Estimates, from a fitted model

# ML-estimated ΔH_f [eV/atom]; ML-estimated shear modulus [GPa]
Se1 Zr1 | -1.45 66
YF2 | -3.74 37.9
Zn₀.₉₇₅Fe₁.₀₀₈Pt₀.₀₄₂Te₀.₉₇₅ | -0.26 27.4
Hf6Zn7 | -0.30 56
Ni1 Zn2 | -0.24 45.4
Co1 Fe1 Pr1 | -0.08 23.2
Bi3Te2O | -0.42 19.3
Cd3 S24 Te13 Ti3 Zn1 | -0.42 16.1
Os5 Sr1 | 0.17 96
Ni(CsO)2 [P-3m1] | -1.34 9.3
Hg2 Se1 | -0.13 12.5
Cl2 Mn1 O9 Y1 | -1.15 23.2
Cl6 Mo1 Rb2 | -1.69 7.4
Er2 O3 Pt1 S1 | -2.72 57
F4 Ga1 Na1 | -3.01 23.4
La5P3 | -1.34 34.4